Estimates, from a fitted model

For each compound: ML-estimated energy gap [eV]; ML-estimated characteristic Debye temperature [K]; ML-estimated total thermal conductivity [W/(m K)]
Tl4FeI1.5Br4.5 2.27, 113, 0.350
rubidium praseodymium indium sulfide (RbPr0.15In4.85S6) 2.16, 204, 0.99
cesium ruthenium oxide (Cs2RuO3) (#11) 0.89, 191, 1.34
Ru4SiC4 (P63mc) 1.01, 511, 16.8
thallium palladium lead iodide (Tl4Pd0.03Pb0.97I6) 2.34, 98.6, 0.279
Rb3Pr2Cu2Ni6Se10 0.61, 196, 1.28
europium manganese sulfide (EuMnS2) 1.59, 267, 2.00
CsLiWO4 (F-43m) 5.16, 200, 1.46
silver bismuth cadmium selenide (AgBiCdSe3) 0.77, 163, 0.413
Ba2InTe5Bi 1.18, 160, 0.475
mercury cadmium chloride (Hg0.94Cd0.06Cl2) 4.26, 117, 0.53
Cs2Ba2SnO4 3.09, 193, 0.84
barium terbium iron oxide (Ba2Tb2Fe4O11) 1.88, 426, 3.23
AgPO2 3.68, 255, 1.28
LaH2P0.7As0.3O5 (P21) 6.30, 408, 1.67
Ge0.95As0.05 0.60, 339, 9.0